Machine-learning estimates, not calculations

According to ML-predicted hybrid DFT (HSE06), Cu(i)–S(O) in bixbyite In2O3 (remark: shallow levels aren't counted) has a (+4/+3) level relative to the valence band maximum of 0.79 eV.
At the ML-predicted hybrid DFT (HSE06) level, Y(B)–Ag(B) in cubic BN (remark: shallow levels aren't counted) shows a (+1/0) level's depth below the conduction band minimum of 5.29 eV.
According to ML-hybrid DFT (HSE06), Nb(Sr)–La(Sr) in tetragonal O3SrTi has an E_b for La(Sr)• + Nb(Sr)•• ⇌ (La(Sr)-Nb(Sr))••• (positive = bound) of -0.14 eV.
According to ML-hybrid DFT (HSE06), Mg(Si)–Li(Si) in alpha-quartz O2Si [P3_221] (remark: shallow levels aren't counted) has a (0/-1) level's depth below the conduction band minimum of 5.1 eV.
According to surrogate hybrid DFT (HSE06), interstitial Be next to interstitial Cu in monoclinic HfO2 [P21/c] has an E_b for Be(i)′′ + Cu(i)′ ⇌ (Be(i)-Cu(i))′′′ (positive = bound) of 0.38 eV.
At the ML-hybrid DFT (HSE06) level, B on Zr's site next to La on Zr's site in HfZrO4 [Pc] (an ordered alloy) shows an E_b for E_F at midgap (positive = bound) of 0.53 eV.
At the ML-estimated hybrid DFT (HSE06) level, Mn(i)–In(C) in diamond (C) shows an E_b for E_F at the VBM (positive = bound) of 1.86 eV.
According to estimated hybrid DFT (HSE06), Ta(Mo)–Re(Mo) in 2H-MoS2 has an E_b for Re(Mo)• + Ta(Mo)′ ⇌ (Re(Mo)-Ta(Mo))× (positive = bound) of 0.36 eV.
According to ML-estimated hybrid DFT (HSE06), Cr(i)–W(Al) in 2H-AlN has an E_b for W(Al)•• + Cr(i)• ⇌ (W(Al)-Cr(i))••• (positive = bound) of -0.47 eV.
At the ML-predicted DFT (r2SCAN) level, Ta(i) migration in zircon-type HfO4Si (q=+3) shows a migration barrier of 0.61 eV.
According to surrogate hybrid DFT (HSE06), Al on Ga's site next to interstitial Cl in β-Ga2O3 [C2/m] has an E_b for neutral pair from neutral constituents (positive = bound) of 0.15 eV.
According to surrogate hybrid DFT (HSE06), V(Al)–Nb(Al) in α-Al2O3 has an E_b for E_F at the VBM (positive = bound) of -0.81 eV.